# Learned estimates of DFT results (not first-principles results)

## trigonal La2O3 (01-11)/tetragonal CuBSe2 (101) interface
ML-r2SCAN+rVV10 results
remark: this method failed a lab check
work of separation: 0.93 J/m²

## Fm-3m VN(100) on Fm-3m LiCl(100), fit 2
ML-r2SCAN+rVV10 results
remark: this method failed a lab check
work of separation: 0.44 J/m²

## hexagonal TiSe (10-10)/cubic ZnS (110) interface
ML-r2SCAN+rVV10 results
remark: this method failed a lab check
work of separation: 0.56 J/m²

## cubic PbSe (110)/rhombohedral CaPdF6 (01-12) interface
ML-r2SCAN+rVV10 results
remark: this method failed a lab check
work of separation: 0.79 J/m²

## cubic TiC (100)/K2CdH4 (001) (I4/mmm) interface
ML-r2SCAN+rVV10 results
remark: this method failed a lab check
work of separation: 0.49 J/m²

## monoclinic Ni3Sn4 (20-1)/monoclinic Ga2O3 (100) interface
ML-r2SCAN+rVV10 results
remark: this method failed a lab check
work of separation: 0.67 J/m²

## rhombohedral RbLaSe2 (10-14)/rhombohedral PdCoO2 (01-15) interface
ML-r2SCAN+rVV10 results
remark: this method failed a lab check
work of separation: 1.40 J/m²

## monoclinic HfO2 (11-1)/trigonal AgScSe2 (10-12) interface
ML-r2SCAN+rVV10 results
remark: this method failed a lab check
work of separation: 1.07 J/m²

## tetragonal CuAu (001)/cubic BaSnO3 (100) interface
ML-r2SCAN+rVV10 results
remark: this method failed a lab check
work of separation: 2.22 J/m²

## monoclinic CuAl (001)/perovskite Ti3AlN (100) interface
ML-r2SCAN+rVV10 results
remark: this method failed a lab check
work of separation: 3.14 J/m²

## hexagonal CdSe (11-20)/perovskite YScO3 (110) interface
ML-r2SCAN+rVV10 results
remark: this method failed a lab check
work of separation: 0.82 J/m²

## Pm-3m BaZrO3(110) on I4mm Pb2ZrTiO6(110) [perovskite (100)]
ML-r2SCAN+rVV10 results
remark: this method failed a lab check
work of separation: 1.85 J/m²

## Fm-3m TbTe(100) on P42/mnm SnO2(110)
ML-r2SCAN+rVV10 results
remark: this method failed a lab check
work of separation: 2.10 J/m²

## tetragonal NbP (001)/sulvanite-type Cu3VSe4 (110) interface
ML-r2SCAN+rVV10 results
remark: this method failed a lab check
work of separation: 2.35 J/m²

## hexagonal Ti (0001)/D03 Fe3Al (111) interface, lattice match 3
ML-r2SCAN+rVV10 results
remark: this method failed a lab check
work of separation: 4.60 J/m²

## I4/mcm TlInSe2(100) on I4/m Ba2CaWO6(110)
ML-r2SCAN+rVV10 results
remark: this method failed a lab check
work of separation: 0.66 J/m²

## cubic Laves phase YNi2 (110)/tetragonal Fe2B (101) interface
ML-r2SCAN+rVV10 results
remark: this method failed a lab check
work of separation: 4.08 J/m²

## cubic SrPd2 (110)/tetragonal CuInS2 (101) interface
ML-r2SCAN+rVV10 results
remark: this method failed a lab check
work of separation: 1.85 J/m²

## cubic TiN (100)/rhombohedral AgScO2 (0001) interface
ML-r2SCAN+rVV10 results
remark: this method failed a lab check
work of separation: 1.37 J/m²

## hexagonal Mg (0001)/fcc Pb (100) interface
ML-r2SCAN+rVV10 results
remark: this method failed a lab check
work of separation: 1.03 J/m²

## Pm-3m RuAl(100) on I41/amd BaCu2O2(001)
ML-r2SCAN+rVV10 results
remark: this method failed a lab check
work of separation: 2.87 J/m²

## bcc Na (100)/monoclinic AlNbO4 (110) interface
ML-r2SCAN+rVV10 results
remark: this method failed a lab check
work of separation: 0.78 J/m²

## rhombohedral Ti2O3 (01-12)/rhombohedral MgCN2 (11-20) interface
ML-r2SCAN+rVV10 results
remark: this method failed a lab check
work of separation: 1.06 J/m²

## trigonal GeO2 (10-10)/trigonal MgCl2 (0001) interface, lattice match 2
ML-r2SCAN+rVV10 results
remark: this method failed a lab check
work of separation: 0.18 J/m²

## Fm-3m Au(111) on I41/a SrWO4(001)
ML-r2SCAN+rVV10 results
remark: this method failed a lab check
work of separation: 0.50 J/m²

## Pmmn CuTe(001) on P63/mmc MoTe2(0001)
ML-r2SCAN+rVV10 results
remark: this method failed a lab check
work of separation: 0.30 J/m²

## cubic BaF2 (111)/AlPS4 (100) (I-4) interface
ML-r2SCAN+rVV10 results
remark: this method failed a lab check
work of separation: 0.19 J/m²

## orthorhombic InGaN2 (110) [wurtzite (10-10)]/cubic antiperovskite K3AuO (110) interface, lattice match 2
ML-r2SCAN+rVV10 results
remark: this method failed a lab check
work of separation: 1.14 J/m²

## cubic BaSnO3 (100)/trigonal Mg4Ta2O9 (0001) interface, lattice match 2
ML-r2SCAN+rVV10 results
remark: this method failed a lab check
work of separation: 1.95 J/m²

## cubic YMg (110)/zircon-type CaCrO4 (101) interface
ML-r2SCAN+rVV10 results
remark: this method failed a lab check
work of separation: 3.40 J/m²

## P6/mmm YSi2(10-11) on P-3m1 ZrTe2(0001)
ML-r2SCAN+rVV10 results
remark: this method failed a lab check
work of separation: 0.54 J/m²

## hexagonal MoS2 (0001)/monoclinic GdNbO4 (22-1) interface
ML-r2SCAN+rVV10 results
remark: this method failed a lab check
work of separation: 0.45 J/m²